Sr2NF [I41/amd, #141], O incorporated on the N sublattice (O_N)
functional: ML-r2SCAN with HSE06 band edges
remark: further charges may be stable
transition level above valence band (+1/0): 2.12 eV

Mo3Zn2CaO12 [P-1, #2], native Mo interstitial (Mo_i)
functional: ML-r2SCAN with HSE06 band edges
remark: further charges may be stable
transition level above valence band (+1/0): 3.95 eV

BiAgCa2S4 [Fmm2, #42], La incorporated on the Ca sublattice (La_Ca)
functional: ML-r2SCAN with HSE06 band edges
remark: further charges may be stable
transition level above valence band (+1/0): 1.28 eV

Mg2BaAs2 [Fddd, #70], As vacancy (V_As)
functional: ML-HSE
remark: further charges may be stable
transition level above valence band (+1/0): 1.57 eV